Estimates, from a fitted model

For each compound: ML-estimated Debye temperature [K]; ML-estimated volume per atom [Å³]; ML-estimated linear thermal expansion coefficient [ppm/K]
Ti5Sn2Mo, 291 17.72 10.7
SrTlNbO4, 278 15.98 13.1
TeAs2, 222 25.0 15.3
YV6Sb6, 318 19.40 12.0
Ti2AlAg, 376 16.89 12.2
LaWO4, 369 13.51 8.5
Y2PFeO6, 491 11.95 8.2
SrCu2Sb0.31As1.69 [I4/mmm], 228 19.52 19.0